ML estimates for possibly hypothetical materials (not first-principles results).

[ML-r2SCAN+rVV10] C2LaSc(20-1) surface (space group No. 11): specific surface energy = 1.2 J m⁻²
[ML-r2SCAN+U] Cr4O11 (space group No. 9): formation energy from the elements = -1.6 eV/atom
[ML-r2SCAN] OsSi3W(102) surface (space group No. 107): electron work function = 4.7 eV
[ML-r2SCAN+rVV10 with HSE06 band edges] ordered Mg0.4Cd0.6Se (space group No. 119), Sb-on-Se substitution (Sb_Se) (remark: further charges may be stable): acceptor ionization energy (0/1-) = 1.2 eV
[ML-r2SCAN+rVV10] bcc radium (110) on an α-Mg3Sb2 (0001) substrate (remark: this method failed a lab check): W_sep = 1.0 J m⁻²
[ML-r2SCAN] AsGaIn4 (space group No. 123): predicted energy gap = 0.0 eV
[ML-r2SCAN+rVV10] InLa2N2Sr4 (space group No. 63): ω_p = 1.9 eV
[ML-r2SCAN] Cu2NiTi (space group No. 59): predicted energy gap = 0.0 eV